Approximate values from a learned model for known or invented materials

## amorphous silicon niobium oxide (Si0.91Nb0.09O2.045)
ML-r2SCAN+rVV10 results
remark: a learned potential made the glass
Young's modulus: 64 GPa